Estimates, from a fitted model

Columns: ML-estimated band gap [electron volts]; ML-estimated ion-clamped dielectric constant; ML-estimated θ_D [K]; ML-estimated heat of formation [eV/atom]; ML-estimated thermal conductivity [W/(m K)]
RbTbZn2O4 3.6, 3.5, 355, -2.4, 2.64
Cs3Hf2AsSe11 1.6, 5.5, 150, -1.0, 0.50
Rb2GeB4Se9 2.3, 4.9, 186, -0.54, 1.34
SbInS4 2.1, 7.2, 210, -0.40, 1.54
Cs3Nb2S11As 2.0, 4.8, 182, -0.9, 0.77
Cd0.96Be0.04Te 1.6, 7.3, 161, -0.49, 2.80
BaTe2O7 2.9, 3.9, 326, -1.7, 2.50
Cu0.03Ni1.97Te3O8 3.7, 4.2, 314, -1.2, 2.25
Nb2Sn3Se8 0.9, 13, 195, -0.66, 1.03
In0.9Au0.1I3 2.1, 4.9, 107, -0.54, 0.491
Nb2CuPS10 1.5, 6.4, 250, -0.64, 2.19
BaRb2SnS4 3.3, 4.1, 183, -1.5, 0.88
Zr2Co6Sn4S5 0.37, 23, 385, -0.69, 3.20
Ga2SnGeSe6 1.7, 8, 197, -0.53, 0.98
Zn0.5Ni0.5CN2 3.0, 4.3, 382, 0.07, 4.17
BaSc2Pd3Se4S3 0.9, 10, 233, -1.3, 1.47